Task: estimate the ML-r2SCAN meta-GGA result for Sr3In2Ge2 [Immm].
Answer: T_D 253 K

Task: estimate the ML-r2SCAN meta-GGA result for LaNiFeGe2 [P4/nmm].
Answer: T_D 347 K

Task: estimate the ML-r2SCAN+rVV10 result for Ag2CdSnSe2S2 [Fmm2].
Answer: T_D 173 K

Q: What does ML-r2SCAN meta-GGA give for VGeF6 [P-1]?
A: The T_D is 379 K.

Q: What does ML-r2SCAN meta-GGA give for Ti2Co2Al [R-3m]?
A: The T_D is 487 K.

Q: What does ML-r2SCAN meta-GGA give for YZr4Ca5 [P4/nmm]?
A: The T_D is 251 K.

Task: estimate the ML-r2SCAN+U result for Ca6AcFe2Ir3O18 [P1].
Answer: T_D 461 K

Q: What does ML-r2SCAN meta-GGA give for neodymium oxyselenide (Nd2O2Se) [P-3m1]?
A: The T_D is 359 K.

Q: What does ML-r2SCAN meta-GGA give for Ti2NbIr [Ama2]?
A: The T_D is 356 K.

Task: estimate the ML-r2SCAN meta-GGA result for LiNi3Al2 [P-3m1].
Answer: T_D 495 K

Task: estimate the ML-r2SCAN meta-GGA result for NiCoPdS4 [Imma].
Answer: T_D 353 K

Q: What does ML-r2SCAN meta-GGA give for Ta2Mo3 [I4/mmm]?
A: The T_D is 367 K.

Q: What does ML-r2SCAN meta-GGA give for Fe6Ge4O17 [P2/c]?
A: The T_D is 540 K.

Q: What does ML-r2SCAN meta-GGA give for BaRh2Al4 [P4/mmm]?
A: The T_D is 300 K.

Task: estimate the ML-r2SCAN meta-GGA result for Ti5Ge3N [P63/mcm].
Answer: T_D 586 K

Task: estimate the ML-r2SCAN meta-GGA result for Mg9Cd6In2Ni3 [P21/m].
Answer: T_D 273 K